Estimated by a model fitted to DFT

When P63/mmc Ta2GaC(0001) on I4/mcm Ni2B(101) is calculated with estimated r2SCAN+rVV10, the work of separation is 5.27 J m-2.
When Pmmn Ag3Sn(001) on C2/m CoGe(100) is calculated with estimated r2SCAN+rVV10, the work of separation is 2.01 J m-2.
When the CrB(111) [Cmcm]/CuAlO2(01-12) [R-3m] interface is calculated with estimated r2SCAN+rVV10 (remark: this method failed a lab check: work of separation), the work of separation is 1.51 J m-2.
When the ZrRh3(111) [Pm-3m]/AcH2(111) [Fm-3m] interface is calculated with estimated r2SCAN+rVV10, the work of separation is 2.58 J m-2.
When the PtSe2(0001) [P-3m1]/Sb2Te2Se(0001) [R-3m] interface is calculated with estimated r2SCAN+rVV10 (remark: this method failed a lab check: work of separation), the work of separation is 0.31 J m-2.
When the Zr3Al3C5(0001) [P6_3/mmc]/RbHoO2(0001) [R-3m] interface is calculated with estimated r2SCAN+rVV10 (remark: this method failed a lab check: work of separation), the work of separation is 0.41 J m-2.
When the Sr(10-10) [P6_3/mmc]/Ni3Si(100) [Pm-3m] interface is calculated with estimated r2SCAN+rVV10, the work of separation is 2.48 J m-2.
We ran estimated r2SCAN+rVV10 on the VIr3(111) [Pm-3m]/Na2O(110) [Fm-3m] interface (remark: this method failed a lab check: work of separation) and found that its work of separation is 1.59 J m-2.
We ran estimated r2SCAN+rVV10 on the ScGe(111) [Cmcm]/CaO2(001) [I4/mmm] interface (remark: this method failed a lab check: work of separation) and found that its work of separation is 5.62 J m-2.
We ran estimated r2SCAN+rVV10 on Cmcm Pd3Te2(010) on P4/mmm MnIr(112) and found that its work of separation is 3 J m-2.
We ran estimated r2SCAN+rVV10 on the Hf3Ge2(111) [P4/mbm]/CuTe(001) [Pmmn] interface and found that its work of separation is 1.78 J m-2.
We ran estimated r2SCAN+rVV10 on Ni(001) on KCl(001) (rock salt type) (remark: this method failed a lab check: a work of adhesion's change between two substrates) and found that its work of separation is 0.49 J m-2.
We ran estimated r2SCAN+rVV10 on the Sc5Si3(10-10) [P6_3/mcm]/Ir2Si(100) [Pnma] interface and found that its work of separation is 5.11 J m-2.
When the MoGe2(001) [Pnma]/ZnPtF6(01-12) [R-3] interface is calculated with estimated r2SCAN+rVV10 (remark: this method failed a lab check: work of separation), the work of separation is 1.43 J m-2.
We ran estimated r2SCAN+rVV10 on P42/mnm NiF2(100) on Pnma LaGaO3(001) and found that its work of separation is 1.74 J m-2.
When the LaMg3(110) [Fm-3m]/HfMo2(100) [Fd-3m] interface is calculated with estimated r2SCAN+rVV10, the work of separation is 2.85 J m-2.